Output of a DFT surrogate for real and hypothetical materials (not simulated directly)

| compound | symmetry | system | theory | VBM depth below vacuum [eV] |
|---|---|---|---|---|
| 1,4-dichlorobenzene (C6H4Cl2) | P21/c | (111)-oriented surface, from the bulk band edges | ML-r2SCAN+rVV10 | 6.38 |
| CdC12N2Cl10Br2 | P-1 | (01-1)-oriented surface, from the bulk band edges | ML-HSE06 | 6.75 |
| Sc2(ZrN2)3 | R-3c | (10-11)-oriented surface, from the bulk band edges | ML-HSE06 | 4.96 |
| In4Si3GeTe12 | P41 | (110)-oriented surface, from the bulk band edges | ML-HSE06 | 5.50 |
| Ba3As2 | P-3m1 | (0001) surface, from the bulk band edges | ML-HSE06 | 2.21 |
| CuSc2Hf2N5 | R-3m | (10-14)-oriented surface, from the bulk band edges | ML-r2SCAN | 3.82 |
| Gd5As2O12 | P21/c | (10-1)-oriented surface, from the bulk band edges | ML-HSE06 | 5.38 |
| Li4Be3O5 | Imm2 | (051) surface, from the bulk band edges | ML-r2SCAN | 5.35 |